{"compound": "Ca2GaO6Ta", "space_group": "#225", "system": "point defect Vac_Ca (q = 0), Ca-rich", "method": "ML-r2SCAN meta-GGA", "unrelaxed formation energy E_f [eV]": 10.4}